Neural-network predictions for materials that may not exist (not calculations):

- BeSiAs2(1 0 1) slab (I-42d), from the bulk band edges: ML-hybrid DFT (HSE06) ionization energy 5.09 eV
- Li16Pt7SnH16F64 (C2/m): ML-DFT (r2SCAN) estimated band gap 2.79 eV
- film of Cd (0001) on Nb-terminated Nb2AlC (0001): ML-r2SCAN+rVV10 (remark: this method failed a lab check) work of separation 2.96 J/m²
- Ba2Ta2S7 (C2/m): ML-r2SCAN+rVV10 mean electron effective mass 1.53 m_e
- GaAlN2 (I-42d), Al vacancy: ML-hybrid DFT (HSE06) (remark: further charges may be stable) transition level above valence band (+1/0) 1.76 eV
- CdGeAs2 (I-42d), Cd/Ge site exchange, charge: 0: ML-DFT (r2SCAN) energy to exchange two nearby atoms 1.29 eV
- interface of Hg0.3125Cd0.6875S0.875Se0.125 with InxGa1−xAs (x = 0.875) (substrate: InP(001)): ML-HSE06 + spin-orbit coupling (remark: this method failed a lab check) electron barrier from the first layer into the second 0.06 eV
- titanium containing dissolved platinum at 550 kelvin: ML-DFT (r2SCAN) free energy of segregation to grain boundaries -0.43 eV